W₃O₆(P₂O₇) in No. 11 by ML-r2SCAN+U => bulk modulus 79 GPa
hexagonal Ti₅Si₃(10-10) deposited on cubic Mo₃Ge(110) by ML-r2SCAN+rVV10 (remark: this method failed a lab check) => work of separation 5.28 J/m²
non-crystalline Si₀.₆₆Mg₀.₂₂B₀.₁₂O₀.₃₇N₀.₉ by ML-r2SCAN+rVV10 (remark: a learned potential made the glass) => Young's modulus 177 GPa
non-crystalline Sb₇₅Ge₁₃W₁₂ by ML-r2SCAN+rVV10 (remark: a learned potential made the glass) => density 6.75 g/cm³
ScP in P63mc, Sc on P's site, in the growth that favours it most by ML-r2SCAN+rVV10 with HSE06 band edges (remark: further charges may be stable) => formation energy with Fermi level in mid gap 3.05 eV
Ir in No. 225, single titanium impurity atom by ML-r2SCAN => heat of solution from its element -2.86 eV
HfZr₂N₄ in No. 62, V_N×, N-rich limit by ML-r2SCAN => defect formation energy 2.02 eV
NiAl(110)/SrSnO₃(001) stack by ML-r2SCAN+rVV10 (remark: this method failed a lab check) => work of separation 2.04 J/m²
Rb₂BaCe₂S₆ in No. 12 by ML-r2SCAN+rVV10 => estimated band gap 1.51 eV
Ca₃Y₃Rh₂Au₄ in No. 1 by ML-r2SCAN+rVV10 => energy of formation -0.77 eV/atom
LaSi2 on diamond(111) by ML-r2SCAN => interface energy 2.86 J/m²
CaY₄Ga₃Ge₆Ir₈ in No. 129 by ML-r2SCAN => bulk modulus 144 GPa
Sr₆CrN₅ in No. 193 by ML-r2SCAN => static permittivity 15.4
amorphous Si56Ta36Fe8 oxide by ML-r2SCAN with HSE06's shift (remark: a learned potential made the glass; this method failed a lab check) => estimated Tauc gap 5.04 eV
Ca3InGa2Cu2Au12 in P-4, (101) surface by an ML model of the study of adsorption in HSE06 (starting from r2SCAN+rVV10's structures) => adsorption energy of S by HSE06 -1.19 eV
Ag₃Sr₂F₇ in No. 8 by ML-r2SCAN+rVV10 => bulk modulus 63 GPa
RaHfV2O8 in P21/m by ML-r2SCAN (remark: without LO-TO splitting) => top optical phonon 975 cm-1
FrLa₂Ti₂NbO₁₀ in No. 99 by an ML model of an optimally tuned hybrid with spin-orbit coupling => estimated band gap 4.11 eV
NdSn3Te6 in I41/amd, (001) surface by ML-r2SCAN => surface energy 0.16 J/m2
Ni₂AuZn₄ in No. 139 by ML-r2SCAN => plasma frequency 5.76 eV
Nb₃Cr₈Ge in No. 160 by ML-r2SCAN => estimated band gap 0.00 eV
film of amorphous B₀.₆Zn₀.₄O₀.₇₉N₀.₃₄ on GaN by ML-r2SCAN with hybrid band edges (remark: a learned potential made the glass; this method failed a lab check) => electron barrier 2.33 eV
Cs₃Re₃Te₄I₄ in No. 225, at T = 300 K by ML-r2SCAN+rVV10 => isotopically pure lattice thermal conductivity 0.264 W/(m K)
Ti₂Cu₃ deposited on ZnO(10-10) by ML-r2SCAN with HSE06 band edges (remark: this method failed a lab check) => electron barrier -0.25 eV
non-crystalline W₃₅Te₂₇S₂₁Ni₁₇ by ML-r2SCAN with HSE06's shift (remark: a learned potential made the glass; this method failed a lab check) => estimated Tauc gap 1.84 eV
Ni2RhP6 in Fmm2 by ML-r2SCAN => estimated band gap 0.00 eV
Co2Si on InAlP2(001) by ML-r2SCAN with HSE06 band edges (remark: this method failed a lab check) => electron barrier 1.15 eV
LaYRu₂Ga₂ in No. 164 by ML-HSE06 => estimated band gap 0.00 eV
Ra₂AgO₃ in No. 71 by ML-r2SCAN => shear modulus 35.8 GPa
Sr deposited on F-terminated diamond(001) by ML-r2SCAN => interface energy -4.03 J/m²
Al₅C₃As in No. 186, N_C by ML-r2SCAN with HSE06 band edges (remark: further charges may be stable) => transition level above valence band (+1/0) 1.30 eV
Ni(VO)2(PO4)2·4H2O in I4/m by ML-r2SCAN+U => hole mass 9.0 m_e